- CuGa2 on an AlN(10-10) substrate: ML-r2SCAN interface energy 1.69 J/m²
- Rb2SiOS2 [C2/m], neutral O vacancy, O-rich: ML-r2SCAN formation energy 5.03 eV
- Mg2GeO4(110) grown on β-W(100), coincidence cell 2: ML-r2SCAN+rVV10 (remark: this method failed a lab check) work of separation 3.40 J/m²
- KTaO3/PbHf0.25Ti0.75O3 heterojunction grown on K0.5Ag0.5TaO3(001): an ML model of a dielectric-dependent hybrid+SOC (remark: this method failed a lab check) electron barrier from the first layer into the second -0.19 eV
- ThN(111)/rocksaline MgWN2(0001) interface, coincidence cell 3: ML-r2SCAN+rVV10 with HSE06 band edges (remark: this method failed a lab check) electron barrier 1.62 eV
- Th2Ti2PN3 [P6_3/mmc]: ML-PBEsol shear modulus 100 GPa
- orthorhombic Al2Mo3O12, substitutional As impurity at the O site: ML-HSE06 (remark: further charges may be stable) transition level above valence band (0/-1) 3.77 eV
- amorphous Sn54Ge25Zr21 oxide: ML-r2SCAN+rVV10 (remark: a learned potential made the glass) density 5.78 g/cm³